Approximate values from a learned model for real and hypothetical materials (not simulated directly)

NbSc on top of Al2O3 was studied in ML-r²SCAN (remark: a learned potential made the glass), where its unrelaxed work of separation equals 4.1 J/m².
Within ML-r²SCAN, crystalline PtW on top of ZrO2, with 4.5 O/nm² at the interface (remark: a learned potential made the glass) is found to have a unrelaxed work of separation of 3.1 J/m².